Rough figures, taken from calculations and perturbed at random

SiC, vacancy-mediated N_Si (V_Si partner) carrying total charge +1, 4H; approximate r2SCAN (remark: In r2SCAN a form with the empty site further from the guest, or the host further rearranged, lies up to 0.9 eV below the lowest compact form; In r2SCAN the search met a form with two or more host atoms on other elements' sites, 7.3 eV under the path's top; The program warned of excitonic_instability at the lowest form or on the highest hop, so an electronic state may not be the lowest; At the highest saddle the closed shell isn't the lowest electronic state); activation energy for migration (within the (0 0 1) plane) 6.63 eV
wurtzite GaN, Li_Ga-Li_i complex; approximate HSE06; binding energy of the +1 complex 0.77 eV
rock-salt MgO, single N atom replacing O with one B atom in place of a host Mg atom as its nearest neighbour; approximate HSE06; binding energy (attraction positive) for B_Mg(+1) + N_O(-1) → B_Mg–N_O(0) 2.19 eV
diamond, B at a C site beside B on the C site; approximate HSE06; charge-neutral pair binding energy 2.14 eV
BN, interstitial As atom with charge -1, hexagonal; approximate r2SCAN; kinetic barrier to long-range diffusion (within the (0 0 1) plane) 0.66 eV
polar orthorhombic HfO2 [Pca21], F at an O site next to substitutional Mg on the Hf sublattice; approximate HSE06; energy lowering upon pairing, F_O(-1) + Mg_Hf(-2) → F_O–Mg_Hf(-3) 0.01 eV
crystalline InGaZnO4, with Ga and Zn ordered in rows, complex of the V_Ga defect and N at a site normally held by O at nearest-neighbour separation; approximate HSE06 (remark: v_Ga can rearrange into a lower defect); charge-conserving binding energy for N_O(0) + v_Ga(-3) → N_O–v_Ga(-3) -0.02 eV
θ-Al2O3, first-neighbour pair formed by an empty Al lattice site and Mg occupying one Al site; approximate HSE06 (remark: the host may rearrange around Mg_Al–v_Al(+1); Mg_Al–v_Al can rearrange into a lower defect; the host may rearrange around v_Al(+1)); stabilization energy of the pair in Mg_Al(0) + v_Al(+1) → Mg_Al–v_Al(+1) 0.55 eV